Estimates only: a machine-learned model predicted what each named method would give, and no value below is a calculation or measurement. Some random noise has been added.

If surrogate r²SCAN is used for substitutional Zn at the buried interface of NiGe (MnP type)-covered SiGe(001) (remark: an idealized interface), the resulting segregation energy (best interface site versus semiconductor bulk, negative values favour pile-up) is about -0.6 eV.
Method: surrogate HSE06; property: binding energy of the complex (neutral pair from neutral constituents, isolated defects minus complex); structure: the Bi<sub>Si</sub>–Hf<sub>Si</sub> complex in diamond cubic Si; value: 1.2 eV.
The total complex binding energy (summed formation energies of the neutral constituents minus that of the neutral cluster) for a cluster of two Te and two B substituted next to a vacancy in elemental silicon-I, according to surrogate HSE06, is 7.36 eV.
Surrogate r²SCAN predicts the relaxed separation work for the interface between TiAl(101) and polar orthorhombic hafnia-type HfO2(210) containing an amount of Mg equivalent to 1/2 ML (remark: not checked against measurements) to be 1.70 J/m2.
The surrogate r2SCAN+rVV10 functional places the film-substrate work of separation (including relaxation, with the impurity remaining on the surface where it is more stable) for a film of Cu(111) on SnO2(101) with a sheet density of 1.1e15 Cl atoms per cm² at the interface (remark: this method failed a lab check: a work of adhesion's change between two substrates) at 0.55 J/m2.
Checked the surrogate r²SCAN segregation energy (negative when the best interface site is more stable than a site inside the semiconductor) for a substitutional Te atom where In meets Ge(110) (remark: an idealized interface) and got about -2.2 eV.
